Task: estimate the ML-r²SCAN+rVV10, against HSE06's band edges result for the point defect Hᵢ in orthorhombic Ge₂TaCl₆ in Cmce.
Answer: ionization energy of the deepest defect level, measured from the nearer band edge 0.8 eV

Q: What does ML-r²SCAN, against HSE06's band edges give for vanadium replacing Si in orthorhombic Zn₂SiO₄ (zinc silicate) in Pbca?
A: The ionization energy of the deepest defect level, measured from the nearer band edge is 1.6 eV.

Q: What does ML-r²SCAN, against HSE06's band edges give for the point defect Pt_Ge in tetragonal ordered Ge₀.₇₅Si₀.₂₅ in P-4m2?
A: The ionization energy of the deepest defect level, measured from the nearer band edge is 0.32 eV.

Task: estimate the ML-r²SCAN, against HSE06's band edges result for interstitial H in CuHg2BSe4 in I-4.
Answer: ionization energy of the deepest defect level, measured from the nearer band edge 0.12 eV

Q: What does ML-r²SCAN+rVV10, against HSE06's band edges give for the point defect Pdᵢ in orthorhombic cesium indium phosphide Cs₃InP₂ in Ibam?
A: The ionization energy of the deepest defect level, measured from the nearer band edge is 0.47 eV.

Q: What does ML-r²SCAN, against HSE06's band edges give for the point defect Alᵢ in orthorhombic cadmium beryllium telluride CdBe₂Te₃ in Fdd2?
A: The ionization energy of the deepest defect level, measured from the nearer band edge is 1.1 eV.

Task: estimate the ML-r²SCAN, against HSE06's band edges result for the point defect Sᵢ in monoclinic AlTaO₄ (aluminum tantalate) in C2/m.
Answer: ionization energy of the deepest defect level, measured from the nearer band edge 2.7 eV

Task: estimate the ML-r²SCAN, against HSE06's band edges result for the point defect Ga_Bi in tetragonal BiAsO₃ in I4₁md.
Answer: ionization energy of the deepest defect level, measured from the nearer band edge 1.1 eV

Q: What does ML-r²SCAN, against HSE06's band edges give for the point defect Co_Zr in monoclinic CaZrAs₂O₈ in C2/m?
A: The ionization energy of the deepest defect level, measured from the nearer band edge is 2.0 eV.

Q: What does ML-r²SCAN+rVV10, against HSE06's band edges give for the point defect Sn_Te in monoclinic ordered Cd₀.₅Zn₀.₅Te₀.₂₅Se₀.₇₅ in C2?
A: The ionization energy of the deepest defect level, measured from the nearer band edge is 0.8 eV.

Q: What does ML-r²SCAN+rVV10, against HSE06's band edges give for N on C's site in Tl2CS3 in C2/c?
A: The ionization energy of the deepest defect level, measured from the nearer band edge is 0.8 eV.

Task: estimate the ML-r²SCAN, against HSE06's band edges result for the point defect Ge_As in monoclinic ZrAsO₄ in Cm.
Answer: ionization energy of the deepest defect level, measured from the nearer band edge 1.8 eV